Estimates for ideal, clean interfaces

Crystal; Theory; Remark; Work of separation [J/m²]
InBi(001) (P4/nmm)/Ti3Al(0001) (P63/mmc); surrogate r2SCAN+rVV10; -; 1.9
Mo2N(101) (I41/amd)/RbAu(110) (Pm-3m); surrogate r2SCAN+rVV10; this method failed a lab check: work of separation; 1.6
K2Se3(110) (Cmc21)/Cu2MgSiSe4(010) (Pmn21); surrogate r2SCAN+rVV10; -; 0.4
Cu(110) (Fm-3m)/SmRh(110) (Pm-3m); surrogate r2SCAN+rVV10; -; 3.1
W2B(211) (I4/mcm)/VN(100) (Fm-3m); surrogate r2SCAN+rVV10; -; 2.9
P21/m TiS3(001) on F-43m ZnSe(110); surrogate r2SCAN+rVV10; -; 0.2
Pnma Ni3B(010) on I4/mmm ZrH2(101); surrogate r2SCAN+rVV10; -; 3.5
Sn(110) (I41/amd)/WC(10-10) (P-6m2); surrogate r2SCAN+rVV10; -; 2.2
Hf(0001) on an Al-terminated Ta2AlC(0001) substrate; surrogate r2SCAN+rVV10; this method has passed no lab check, and failed one on pairs that react; 3.8
CaAg(010) (Cmcm)/Na2Se(111) (Fm-3m); surrogate r2SCAN+rVV10; this method failed a lab check: work of separation; 0.6
LuMg(110) (Pm-3m)/ZrRu(100) (Pm-3m); surrogate r2SCAN+rVV10; -; 4.5
Pm-3m Ti3InN(100) on P-62m TaN(10-10); surrogate r2SCAN+rVV10; -; 4.1
CuSe2(001) (Pnnm)/NaLuS2(10-14) (R-3m); surrogate r2SCAN+rVV10; this method failed a lab check: work of separation; 0.5
NiSi2(111) (Fm-3m)/Bi2Ru2O7(111) (Fd-3m); surrogate r2SCAN+rVV10; -; 3.5
Y3Ge4(001) (Cmcm)/Mo(110) (Im-3m); surrogate r2SCAN+rVV10; -; 3.3
HfGe2(010) (Cmcm)/PtIn2(110) (Fm-3m); surrogate r2SCAN+rVV10; -; 2.1